A fitted model's guesses for real and hypothetical materials:

CuRh2Sc (space group C2/m); ML-r²SCAN; width of hyperbolic range: 0.000 eV
P4Ra (space group P21/c), at 300 kelvin; ML-r²SCAN; median speed (heat carriers): 1.83 km/s
NbTa14Zr (space group Cmmm); ML-r²SCAN; elastic constant (C44): 56.2 GPa
HgS2O7 (space group P21/c); ML-r²SCAN0; volume: 15.0 Å³ per atom
BiClO2Pb (space group Ima2); ML-r²SCAN; net magnetic moment: 0.000 μB per atom
Cr3F16In2Pd2Rh3 (space group P-1); ML-r²SCAN+U+rVV10 and HSE06; strongest infrared line's intensity: 1129 km/mol
CoHfRhZn (space group F-43m); ML-r²SCAN; density: 11.7 g/cm³
Al2BeGeN4 (space group Pmn21); ML-r²SCAN; predicted least direct gap: 4.53 eV
SSc8SeTe2 (space group C2/m); ML-r²SCAN; permittivity at 633 nm (ε1): -0.6
InPt2Zn2 (space group P42/mnm); ML-r²SCAN; states at the Fermi level: 0.275 per eV per atom
CrLa2Pd (space group P4/mmm); ML-r²SCAN; interband ε2 (1.5 eV): 24.4
F5Ga2H2N (space group C2), at 300 kelvin; ML-r²SCAN; heat capacity weighted anharmonic linewidth percent of frequency: 4.61
La5RaTe6 (space group C2/m); ML-r²SCAN+rVV10; resistivity times mean free path along best axis: 19.1 ×10⁻¹⁶ Ω m²
CrHfSn2 (space group Pbam); ML-r²SCAN; mean sound speed: 2.71 km/s
ClHOZn (space group Pnma); ML-r²SCAN; highest phonon frequency: 3768 cm-1
C12H11Br4NO2 (space group P21); ML-r²SCAN+rVV10; bulk over shear modulus: 2.14
Ca2LaPd3Zr6 (space group R-3m); ML-r²SCAN; sunlight absorbed by an opaque piece: 39.1 %
B2CdF6 (space group Cmce); ML-r²SCAN; mean sound speed: 1.83 km/s
AlAs2LiRb2 (space group Ibam); ML-r²SCAN+SOC; valence spin splitting: 0.00 meV
La3RuGa5O14 (space group P321); ML-r²SCAN; Young's modulus: 123 GPa
Fr2PCl5 (space group I4mm); ML-r²SCAN+rVV10; cohesive energy with spin-orbit coupling: 3.08 eV/atom
Sc4Mg3Ir2 (space group P2/m); ML-r²SCAN; cohesive energy with spin-orbit coupling: 4.27 eV/atom
BaRhAl4Ge2 (space group P4/mmm); ML-r²SCAN; states at Fermi level: 0.215 per eV per atom
BaCsIn3S8Ti (space group Pc); ML-r²SCAN+SOC; valence spin splitting coefficient α: 0.0813 eV Å